Machine-learning estimates for known or invented materials (not simulated directly):

With ML-HSE06+SOC, we obtain for the interface of In0.5625Ga0.4375As0.0625P0.9375 with InAlP (In fraction 0.5) on GaAs(001) (remark: this method failed a lab check) a conduction band offset E_c(In0.5Al0.5P) − E_c(In0.5625Ga0.4375As0.0625P0.9375) of 0.1 eV.
With ML-r²SCAN, we obtain for the (110) surface of CdTiMoO6 (P-421m) an IP of 7.4 eV.
Calculations on the (111) surface of TaVFe4 (P2/m) with ML-r2SCAN+rVV10 yield an E_vac − E_F of 4.4 eV.
Calculations on SrNiO2 (Cmcm) with ML-r2SCAN+U yield an electron effective mass of 1.6 m_e.
Calculations on a-WGaTe (atomic ratio W:Ga:Te = 39:15:46) with ML-r2SCAN+rVV10 (remark: a learned potential made the glass) yield a density of 9.1 g cm⁻³.
Calculations on Sc10Ge3P3 (Amm2) with ML-r2SCAN+rVV10 yield a bulk modulus B of 98 GPa.
Calculations on Cs3TlSb2 (C2/m) with ML-r²SCAN yield a clamped-ion permittivity ε_∞ computed with the r2SCAN functional of 6.6.
With ML-r²SCAN, we obtain for the Ba-Ir-Mg compound Ba4IrMg (C2/c) an estimated energy band gap of 0.0 eV.
With ML-r²SCAN, we obtain for Rb5SnAs2P4 (P2) (temperature: 300) a directionally averaged lattice thermal conductivity κ_l at 300 K for a monoisotopic composition (Peierls–Boltzmann equation, r2SCAN) of 0.4 W m⁻¹ K⁻¹.
With ML-r²SCAN, we obtain for the silver magnesium tin selenide Ag2MgSnSe4 (P4_1) a formation energy per atom of -0.6 eV atom⁻¹.
Calculations on the (1 1 1) facet of vanadium antimonide VSb2 (C2/m) with ML-r²SCAN yield an E_vac − E_F of 4.5 eV.
Calculations on the (0 0 1) facet of TiSi2N (P4/nmm) with ML-r²SCAN yield a DFT-r2SCAN adsorption energy of atomic hydrogen of -0.2 eV.